AgSrBr3 (space group No. 11) by ML-r2SCAN+rVV10 shifted to the HSE06 gap → n at 589 nm 1.9
MnFeGe2 (space group No. 12) by ML-r²SCAN → ω_p,min 2.3 eV